Task: estimate the ML-r²SCAN result for F4MoS (110) (I4).
Answer: valence band maximum below the vacuum level 8.28 eV

Q: What does ML-r²SCAN give for the (110) surface of Zn2I3Cl3 (C2)?
A: The valence band maximum below the vacuum level is 6.55 eV.

Q: What does ML-r²SCAN give for the (201) surface plane of Na2CuTaSe4 (sodium copper tantalum selenide) (P-42m)?
A: The valence band maximum below the vacuum level is 4.71 eV.

Q: What does ML-r²SCAN give for F6H8InN2Na (210) (Fm-3m)?
A: The valence band maximum below the vacuum level is 8.09 eV.

Task: estimate the ML-r²SCAN result for the (102) surface plane of AgBe2GaSe4 (silver beryllium gallium selenide) (I-42m).
Answer: valence band maximum below the vacuum level 5.85 eV

Task: estimate the ML-r2SCAN+U result for GaO6PrTe (10-10) (P-31c) (remark: 4f levels left out).
Answer: valence band maximum below the vacuum level 6.73 eV

Task: estimate the ML-r²SCAN result for MoN4SiZn2 (100) (P1).
Answer: valence band maximum below the vacuum level 4.45 eV

Q: What does ML-r2SCAN+rVV10 give for Ba3Cs2F2O11Ti4 (001) (Fmm2)?
A: The valence band maximum below the vacuum level is 2.75 eV.

Q: What does ML-r2SCAN+rVV10 give for the (001) surface plane of KCa2Ta3O10 (potassium calcium tantalum oxide) (P4/mmm)?
A: The valence band maximum below the vacuum level is 5.29 eV.

Task: estimate the ML-r²SCAN result for the (101) surface of Rb2Cu(O2)Cl4 (I4/mmm).
Answer: valence band maximum below the vacuum level 6.14 eV

Task: estimate the ML-r²SCAN result for the (112) surface of InAsO4 (Cmcm).
Answer: valence band maximum below the vacuum level 7.98 eV

Q: What does ML-r²SCAN give for the (11-21) surface of KTiAsO6 (P312)?
A: The valence band maximum below the vacuum level is 6.64 eV.

Task: estimate the ML-r²SCAN result for the (10-2) surface of Zr3Mn2PbO12 (P2/c).
Answer: valence band maximum below the vacuum level 6.61 eV

Q: What does ML-r2SCAN+rVV10 give for the (010) surface plane of Cs2CoTe2 (cesium cobalt telluride) (Ibam)?
A: The valence band maximum below the vacuum level is 2.92 eV.

Q: What does ML-r²SCAN give for AcMn2O10Sb2Sn (100) (C2)?
A: The valence band maximum below the vacuum level is 3.94 eV.

Task: estimate the ML-r²SCAN result for O2Se3V2Y2 (131) (C2/m).
Answer: valence band maximum below the vacuum level 3.62 eV

Task: estimate the ML-r²SCAN result for the (11-1) surface plane of Y2CuS4 (yttrium copper sulfide) (P2_1/c).
Answer: valence band maximum below the vacuum level 5.47 eV

Q: What does ML-r²SCAN give for ordered Mg0.2Cd0.8O (001) (I4/m)?
A: The valence band maximum below the vacuum level is 4.87 eV.

Q: What does ML-r²SCAN give for the (111) surface of Ni2Ge (Fm-3m)?
A: The valence band maximum below the vacuum level is 4.90 eV.

Q: What does ML-r²SCAN give for the (10-17) surface plane of Bi2Te3 (bismuth telluride) (R-3m)?
A: The valence band maximum below the vacuum level is 5.22 eV.

Q: What does ML-r²SCAN give for the (111) surface plane of Al7RhO12 (aluminum rhodium oxide) (C2/c)?
A: The valence band maximum below the vacuum level is 5.49 eV.

Task: estimate the ML-r²SCAN result for the (021) surface plane of Tl2Ni3Se4 (thallium nickel selenide) (Fmmm).
Answer: valence band maximum below the vacuum level 4.60 eV

Q: What does ML-r²SCAN give for the (011) surface plane of Ba2CdIn2Se5 (barium cadmium indium selenide) (C222_1)?
A: The valence band maximum below the vacuum level is 4.86 eV.

Task: estimate the ML-r²SCAN result for the (10-1) surface plane of Y2Pt2Se7 (yttrium platinum selenide) (P2_1/c).
Answer: valence band maximum below the vacuum level 5.39 eV

Task: estimate the ML-r2SCAN+rVV10 result for the (001) surface plane of K2WO4 (potassium tungsten oxide) (C2/m).
Answer: valence band maximum below the vacuum level 6.95 eV

Q: What does ML-r2SCAN+rVV10 give for Gd2O11Te4 (21-1) (C2/c)?
A: The valence band maximum below the vacuum level is 6.18 eV.

Task: estimate the ML-r²SCAN result for Li8O30Sb5Ta3W2 (-112) (P1).
Answer: valence band maximum below the vacuum level 6.81 eV

Q: What does ML-r²SCAN give for the (11-20) surface plane of Li2SrMgF6 (lithium strontium magnesium fluoride) (R3)?
A: The valence band maximum below the vacuum level is 8.45 eV.

Task: estimate the ML-r2SCAN+rVV10 result for As2CsS6Sc (0001) (P312).
Answer: valence band maximum below the vacuum level 4.35 eV

Task: estimate the ML-r2SCAN+rVV10 result for chalcopyrite GaLiSe2 (110).
Answer: valence band maximum below the vacuum level 6.26 eV

Task: estimate the ML-r2SCAN+rVV10 result for the (001) surface plane of Bi2S3 (bismuth sulfide) (Fddd).
Answer: valence band maximum below the vacuum level 5.74 eV

Task: estimate the ML-r2SCAN+rVV10 result for C18H17NO3S (10-1) (P-1).
Answer: valence band maximum below the vacuum level 5.29 eV